Rough figures, taken from calculations and perturbed at random

When a C self-interstitial next to vanadium on the Si site in 4H-SiC is calculated with approximate HSE, the binding energy (positive if they attract) (vanadium_Si(-1) + C_i(0) → vanadium_Si–C_i(-1)) is 1.79 eV.
We ran approximate HSE06 on substitutional O on the S site paired with substitutional Se on the S site at nearest-neighbour distance in molybdenite (MoS2) [P63/mmc] and found that its binding energy (positive if they attract) (between neutral defects) is -0.69 eV.
We ran approximate HSE06 on F on O's site next to Si on Hf's site in polar orthorhombic HfO2 (remark: some electrons of F_O–Si_Hf(-2) may be the host's own) and found that its binding energy of the pair in charge state -2 is 1.18 eV.
We ran approximate HSE06 on the F_i-H_i pair in silicon and found that its binding energy for F_i(+1) + H_i(-1) → F_i–H_i(0) is 1.41 eV.
We ran approximate HSE06 on a nearest-neighbor pair of a vacant Al site and Ca replacing an Al atom in α-Al2O3 (remark: Ca_Al–v_Al can rearrange into a lower defect; v_Al can rearrange into a lower defect) and found that its stabilization energy of the pair in Ca_Al(-1) + v_Al(-2) → Ca_Al–v_Al(-3) is -0.14 eV.
When the nearest-neighbour pair of the N-on-O substitution and F substituting for O in rock-salt MgO is calculated with approximate HSE06, the charge-neutral pair binding energy is 4.56 eV.
When iron on the gallium site next to a nitrogen vacancy in wurtzite GaN is calculated with approximate HSE06, the binding energy (positive if they attract) (Fe_Ga(0) + v_N(+2) → Fe_Ga–v_N(+2)) is 0.09 eV.
We ran approximate HSE06 on interstitial hydrogen beside a silicon atom occupying an arsenic site in zinc-blende GaAs and found that its binding energy with the Fermi level at the conduction band's bottom is -0.24 eV.
When Li substituting for Al beside a Be atom occupying an Al site in wurtzite AlN is calculated with approximate HSE06, the energy gain upon Be_Al(-1) + Li_Al(-2) → Be_Al–Li_Al(-3) is -0.92 eV.
We ran approximate HSE06 on a complex of the N_O substitutional defect and one C atom in place of a host Si atom at nearest-neighbour separation in α-quartz SiO2 (remark: some electrons of C_Si(-2) may be the host's own; the host may rearrange around C_Si(-2)) and found that its binding energy (Fermi level at the conduction band's bottom) is 0.25 eV.
When a V_Ga vacancy paired with a vacant oxygen site in β-Ga2O3 [C2/m] is calculated with approximate HSE06 (remark: v_Ga–v_O can rearrange into a lower defect; the host may rearrange around v_Ga(-2); v_Ga can rearrange into a lower defect), the pair binding energy (v_Ga(-2) + v_O(+2) → v_Ga–v_O(0)) is 3.27 eV.
When a single H interstitial paired with one N atom in place of a host O atom at nearest-neighbour distance in cuprite (Cu2O) is calculated with approximate HSE06, the fixed-charge binding energy for N_O(-1) + H_i(+1) → N_O–H_i(0) is 1.75 eV.
When substitutional Al on the Si sublattice paired with N in place of one O atom in ZrSiO4 [I41/amd] is calculated with approximate HSE06 (remark: the host may rearrange around Al_Si–N_O(+2)), the pair binding energy at total charge +2 is 3.29 eV.
When a complex of an empty Sc lattice site and the Si_Sc substitutional defect at nearest-neighbour separation in bixbyite Sc2O3 is calculated with approximate HSE06, the pair binding energy (Si_Sc(+1) + v_Sc(-3) → Si_Sc–v_Sc(-2)) is 0.28 eV.
When a complex of Si in place of one B atom and a vacant B site in bulk hexagonal BN is calculated with approximate HSE06 (remark: Si_B–v_B(+1) has rearranged away from the named sites; v_B can rearrange into a lower defect), the complex binding energy for total charge +1 is 2.24 eV.
We ran approximate HSE06 on substitutional P on the Si sublattice paired with a H atom at an interstitial site in hafnon, HfSiO4 and found that its binding energy for E_F pinned at mid-gap is -0.61 eV.